CsSr2Ge2(110) in Fddd by ML-r2SCAN+rVV10 -> surface energy 0.44 J/m2
HfO(NO3)2 (hafnium oxynitrate) in P2_1/m, (30-1) surface by ML-r²SCAN -> surface energy 0.15 J/m2
In7Ge in Fm-3m, (110) surface by ML-r²SCAN -> surface energy 0.33 J/m2
Mg6CO8(111) in Fm-3m by ML-r²SCAN -> surface energy 2.09 J/m2
Y16B4Te3S9 in C2, (22-1) surface by ML-r²SCAN -> surface energy 0.76 J/m2
MgAl2SnN4(001) in I-42m by ML-r²SCAN -> surface energy 2.63 J/m2
TiOsSi(101) in Ima2 by ML-r²SCAN -> surface energy 2.37 J/m2
Hf3ZnN(10-1) in C2/m by ML-r²SCAN -> surface energy 1.99 J/m2